- MnAlTi5TaO16 [Cmm2]: ML-r2SCAN+U and HSE06 electronic permittivity 5.68
- RbMo2(PS4)3 [C2]: ML-r2SCAN+U and HSE06 electronic permittivity 5.03
- ZnSc2Se4 [P63mc]: ML-HSE electronic permittivity 7.25
- Sr2Zn2O2TeS [P-1]: ML-r²SCAN electronic permittivity 4.89
- C5H11NiNO6 [Cc]: ML-r2SCAN+U+rVV10 and HSE06 electronic permittivity 2.43
- NiZr2O5 [P21/c]: ML-HSE electronic permittivity 4.60
- Li2Ti3Rh2AuIn3 [P3m1]: ML-HSEsol electronic permittivity 21.3
- CuZn2AlTe4 [I-42m]: ML-r2SCAN and r2SCAN+rVV10 electronic permittivity 8.2
- Cs2K3Tl3In2Se5S5 [Imm2]: ML-r²SCAN electronic permittivity by r2SCAN 5.17
- TiO(SO4) [Pnma]: ML-HSE electronic permittivity 3.45
- CaBeSeS4 [P1]: ML-r²SCAN electronic permittivity 5.98
- Li3In2BiSe4S2 [P-1]: ML-r2SCAN and r2SCAN+rVV10 electronic permittivity 6.91